compound	space group	case	functional	remark	result
Ba$_{2}$OS	Cmc2$_{1}$	-	ML-r²SCAN+U+rVV10	-	shear modulus 15.8 GPa
SrSn3Te4	Cmmm	-	ML-r²SCAN+rVV10	without LO-TO splitting	top optical phonon 136 cm⁻¹
K2TcHg3Br2Cl10	P21	-	ML-hybrid DFT (HSE06)	-	predicted band gap 3.07 eV
cubic GaAs(110) on a cubic ScNiBi(100) substrate	-	-	ML-r²SCAN+rVV10 with HSE06 band edges	-	valence offset (film less substrate) -0.78 eV
WTe$_{2}$ (tungsten telluride)	P6$_{3}$/mmc	interstitial H	ML-hybrid DFT (HSE06)	further charges may be stable	transition level above valence band (+1/0) 1.00 eV
amorphous SiO$_{2}$/HfO$_{2}$ gate stack with 75% Li–25% Dy oxide dipole layer	-	-	ML-DFT (r2SCAN)	a learned potential made the glass; this method failed a lab check; the HfO2 is largely crystalline	threshold shift -0.763 V
Pm-3m SrTiO3(100) on R-3m LaCuO2(11-20)	-	-	ML-r²SCAN+rVV10 with HSE06 band edges	-	valence offset (film less substrate) -0.88 eV
P-6m2 WC(10-10) on Imm2 SrSi6N8(100)	-	-	ML-r²SCAN+rVV10 with HSE06 band edges	this method failed a lab check	electron barrier 1.77 eV
KCu$_{7}$S$_{4}$	P1	neutral Cu vacancy, copper-rich environment	ML-DFT (r2SCAN)	-	defect formation energy -0.25 eV
Y2Au on ZnO(000-1)	-	-	ML-r²SCAN with HSE06 band edges	this method failed a lab check	electron barrier -0.08 eV
amorphous 81.1SiO$_{2}$–11.1Sc$_{2}$O$_{3}$–7.8SrO (mol%)	-	-	ML-DFT (r2SCAN)	a learned potential made the glass	predicted gap with tail states 4.42 eV
wolframite indium niobate	-	Sc incorporated on the In sublattice	ML-r²SCAN with HSE06 band edges	further charges may be stable	transition level above valence band (0/-1) 4.62 eV
largely disordered AlCd/ZrO$_{2}$	-	-	ML-DFT (r2SCAN)	a learned potential made the glass	unrelaxed work of separation 1.89 J/m²
B4SiC4	P63mc	neutral B vacancy, B-rich	ML-DFT (r2SCAN)	-	defect formation energy 3.42 eV
amorphous C$_{47}$H$_{29}$La$_{18}$O$_{6}$ (2.197 g/cc)	-	-	ML-r²SCAN+rVV10	a learned potential made the glass	Young's modulus 115 GPa
FePd15O16	Fmmm	-	ML-hybrid DFT (HSE06)	-	predicted band gap 0.60 eV
BeCoAlO4	P4122	-	ML-hybrid DFT (HSE06)	-	predicted band gap 4.71 eV
tetragonal TaP(001) on top of cubic Si(100)	-	-	ML-r²SCAN+rVV10	this method failed a lab check	work of separation 3.84 J/m²
V	Im-3m	dilute Si solute	ML-DFT (r2SCAN)	-	heat of solution from its element -1.56 eV
AgPaTeO$_{6}$	C2/c	(112) surface, from the bulk band edges	ML-hybrid DFT (HSE06)	-	ionization potential 7.15 eV
Ba$_{2}$Ge	P4/nmm	-	ML-DFT (r2SCAN)	-	predicted band gap 0.00 eV
amorphous Ge$_{22}$Sb$_{14}$In$_{4}$Se$_{60}$	-	-	ML-r²SCAN with HSE06's shift	a learned potential made the glass; this method failed a lab check	predicted Tauc gap 1.43 eV
1L GeSe/PdBi$_{2}$	-	-	ML-r²SCAN+rVV10	-	unrelaxed work of separation 0.45 J/m²
Re3Ir on amorphous HfO2 with 7 O/nm² between them	-	-	ML-DFT (r2SCAN)	a learned potential made the glass	unrelaxed work of separation 2.37 J/m²